Estimates for ideal, clean interfaces

Compound; Theory; Remark; Ideal work of separation [J m⁻²]
P63/mmc Mg(0001) on Cmcm DyCl3(010); ML-predicted r²SCAN+rVV10; this method failed a lab check: work of separation; 0.5
film of AcH2(111) (Fm-3m) on TiGe2(001) (Fddd); ML-predicted r²SCAN+rVV10; -; 1.8
film of Ti3B4(001) (Immm) on YGe(111) (Cmcm); ML-predicted r²SCAN+rVV10; -; 2.2
film of Co2FeSi(111) (Fm-3m) on Bi2Se3(0001) (R-3m); ML-predicted r²SCAN+rVV10; this method failed a lab check: work of separation; 1.5